Estimates, from a fitted model

For each compound: ML-estimated fundamental band gap [eV]; ML-estimated θ_D [K]; ML-estimated formation enthalpy [eV per atom]
tristrontium diantimonide (Sr3Sb2): 1.20 198 -1.1
TbAgZn0.96Hg0.04P2: 0.87 301 -0.79
GeSbS3: 1.91 219 -0.35
NbBi0.85Sb0.15O4: 3.10 332 -2.2
CaMgZnO2: 3.48 530 -2.4
Ce5As2S9Cl3: 2.27 260 -1.9
EuScV4Pb3O16: 2.61 320 -2.5
RbTm(SeO4)2 (No. 13): 4.60 279 -1.8